- Al6GaO17V3 (space group Fdd2): ML-r2SCAN speed of longitudinal sound waves 8.93 km/s
- Br6Fr2Sn (space group I4/mmm): ML-r2SCAN+U+rVV10 shifted to the HSE06 gap photon energy at which the direct absorption coefficient reaches 10 μm⁻¹ 3.47 eV